Surrogate-model predictions:

At the ML-r²SCAN level, YIr₂ [Fd3̄m] shows a daylight transmittance of a 10 nm film of 12 %.
At the ML-r2SCAN+rVV10 level, LaSn2Bi2 [Cmcm] shows a daylight transmittance of a 10 nm film of 16 %.
At the ML-r²SCAN level, Ba₄Ga₃Sb₃Pd₆ [P1] shows a daylight transmittance of a 10 nm film of 38 %.
At the ML-r²SCAN level, LaAgSn [P6₃/mmc] shows a daylight transmittance of a 10 nm film of 32 %.
According to ML-r²SCAN, BaMgPt₂Sn [Imm2] has a daylight transmittance of a 10 nm film of 41 %.
At the ML-r²SCAN level, CaPd₆Sb₂ [C2/m] shows a daylight transmittance of a 10 nm film of 35 %.
According to ML-r²SCAN, Ce₅Cu₁₉P₁₂ [Cm] has a daylight transmittance of a 10 nm film of 24 %.
According to ML-r²SCAN, Ca3Ru [P41212] has a daylight transmittance of a 10 nm film of 35 %.
According to ML-r²SCAN, La₄Ir₇RhC₇N [P1̄] has a daylight transmittance of a 10 nm film of 27 %.
According to ML-r²SCAN, Hf₂Ni₂Rh [P4/mbm] has a daylight transmittance of a 10 nm film of 26 %.
At the ML-r²SCAN level, MgAu₈Al₂ [P1̄] shows a daylight transmittance of a 10 nm film of 25 %.
According to ML-r²SCAN, Pt₂IrPdSi₂ [P4mm] has a daylight transmittance of a 10 nm film of 22 %.
According to ML-r²SCAN, NbVNiIr [Pmmm] has a daylight transmittance of a 10 nm film of 14 %.
At the ML-r²SCAN level, SbGa₂Al [P4/mmm] shows a daylight transmittance of a 10 nm film of 9 %.
At the ML-r²SCAN level, Sr₂Cu₇SnAs₅ [Cmmm] shows a daylight transmittance of a 10 nm film of 34 %.
According to ML-r²SCAN, ScCu₄Se₂ [R3̄m] has a daylight transmittance of a 10 nm film of 34 %.
At the ML-r²SCAN level, Zr₂PdPt [Pmn2₁] shows a daylight transmittance of a 10 nm film of 26 %.
According to ML-r²SCAN, YAu₂F [P4/mmm] has a daylight transmittance of a 10 nm film of 38 %.
According to ML-r²SCAN, Sc₈Ag₂Pd [C2/m] has a daylight transmittance of a 10 nm film of 32 %.
At the ML-r²SCAN level, Sr₃Pt₄In₂ [C2/m] shows a daylight transmittance of a 10 nm film of 39 %.
According to ML-r²SCAN, NiTlGaAl [P4mm] has a daylight transmittance of a 10 nm film of 18 %.
At the ML-r²SCAN level, VRh₆ [R3̄m] shows a daylight transmittance of a 10 nm film of 8.1 %.
At the ML-r²SCAN level, Y₄Cu₃Ni₃Te₇S₂ [P1] shows a daylight transmittance of a 10 nm film of 41 %.
According to ML-r²SCAN, U₄Ga₃SnIr₄ [P3m1] has a daylight transmittance of a 10 nm film of 20 %.
At the ML-r²SCAN level, Ca₂ScIr₃In₄ [P4̄m2] shows a daylight transmittance of a 10 nm film of 27 %.
According to ML-r²SCAN, Ta₂IrC₂ [Pma2] has a daylight transmittance of a 10 nm film of 24 %.
According to ML-r²SCAN, Fe₃CoB₃ [Cmcm] has a daylight transmittance of a 10 nm film of 24 %.
According to ML-r²SCAN, EuY₂Ni₃Mn₃ [Amm2] has a daylight transmittance of a 10 nm film of 26 %.
According to ML-r²SCAN, ScAlAs [Cmcm] has a daylight transmittance of a 10 nm film of 25 %.
According to ML-r²SCAN, TaSn₃Ti₃ [R3̄m] has a daylight transmittance of a 10 nm film of 25 %.
According to ML-r²SCAN, ScHfPtRh [F4̄3m] has a daylight transmittance of a 10 nm film of 58 %.
At the ML-r²SCAN level, BaZrGe₂ [Cmcm] shows a daylight transmittance of a 10 nm film of 30 %.